Q: What does ML-DFT (r2SCAN) give for the (31-1) surface of Cu2IBr [C2/m] (from the bulk band edges)?
A: The E_vac − E_VBM is 5.09 eV.

Task: estimate the ML-hybrid DFT (HSE06) result for a C₁₁H₁₁NO₅(010) slab [P1̄, #2] (from the bulk band edges).
Answer: E_vac − E_VBM 6.18 eV

Task: estimate the ML-hybrid DFT (HSE06) result for a Ba₂CrF₁₂Li₃Ti(100) slab [P2₁, #4] (from the bulk band edges).
Answer: E_vac − E_VBM 4.58 eV

Q: What does ML-DFT (r2SCAN) give for a GaO₆Tb₃(112) slab [Cmc2₁, #36] (from the bulk band edges) (remark: 4f levels left out)?
A: The E_vac − E_VBM is 6.09 eV.

Q: What does ML-hybrid DFT (HSE06) give for the (0001) surface of SrZr4(PO4)6 [R-3] (from the bulk band edges)?
A: The E_vac − E_VBM is 9.05 eV.

Task: estimate the ML-hybrid DFT (HSE06) result for a BiLiO₄Zn(110) slab [P1, #1] (from the bulk band edges).
Answer: E_vac − E_VBM 7.73 eV

Q: What does ML-DFT (r2SCAN) give for a FO₃ScTe(100) slab [P1̄, #2] (from the bulk band edges)?
A: The E_vac − E_VBM is 7.15 eV.

Q: What does ML-DFT (r2SCAN) give for an O₆RhSr₂Ta(101̄4) slab [R3̄m, #166] (from the bulk band edges)?
A: The E_vac − E_VBM is 4.99 eV.

Q: What does ML-r²SCAN+U+rVV10 give for an AlF₅Mn(001) slab [Immm, #71] (from the bulk band edges)?
A: The E_vac − E_VBM is 7.82 eV.

Task: estimate the ML-hybrid DFT (HSE06) result for the (10-11) surface of Pd3Sc2S6 [P63/mmc] (from the bulk band edges).
Answer: E_vac − E_VBM 5.99 eV

Task: estimate the ML-r²SCAN+rVV10 result for an O₁₃Re₂Sb₄(001) slab [P1̄, #2] (from the bulk band edges).
Answer: E_vac − E_VBM 7.14 eV

Task: estimate the ML-DFT (r2SCAN) result for a La₂O₅PtSr(101) slab [P4/mbm, #127] (from the bulk band edges).
Answer: E_vac − E_VBM 4.06 eV